Estimated by a model fitted to DFT

{"formula": "Pm-3m TiTc(100) on P-3m1 CaCd2As2(0001)", "xc": "surrogate r²SCAN+rVV10", "remark": "this method failed a lab check: work of separation", "work of separation [J/m²]": 2.3}
{"formula": "LiCl(100) covered by TiSe2(0001)", "xc": "surrogate r²SCAN+rVV10", "remark": "this method failed a lab check: work of separation", "work of separation [J/m²]": 0.2}
{"formula": "Sr(001) on a Ca-terminated CaSnO3(010) (orthorhombic perovskite structure) substrate", "xc": "surrogate r²SCAN+rVV10", "remark": "this method failed a lab check: a work of adhesion's change between two substrates", "work of separation [J/m²]": 1.1}
{"formula": "Fm-3m ScB12(110) on Im-3m Na(110)", "xc": "surrogate r²SCAN+rVV10", "work of separation [J/m²]": 1.7}